Estimates, from a fitted model

# ML-estimated bulk modulus [GPa]
Mn2Ga2O7: 215
TiGeO4: 215
EuAuGe3: 75
Eu3Ga2O6: 119
Sr2NiS2Cu2Se2 (#139): 54
Mn2Co: 131
MgRuO3: 179
Nd2Ni12As7: 148